A fitted model's guesses for real and hypothetical materials.

WSrBa2O6 [C2/m], Y_Sr; ML-r2SCAN with HSE06 band edges (remark: further charges may be stable); ε(1+/0) − E_v 3.95 eV
hafnium oxysulfide [P2_13], F_S; ML-DD-RSH-CAM (remark: further charges may be stable); ε(1+/0) − E_v 4.30 eV